# A fitted model's guesses for real and hypothetical materials (not calculations)

Calculations on Al7Cu24Sb [Imm2] with ML-DFT (r2SCAN) yield a shear modulus G of 55 GPa.
Calculations on Nb2B2C [R-3m] with ML-DFT (r2SCAN) yield a shear modulus G of 210 GPa.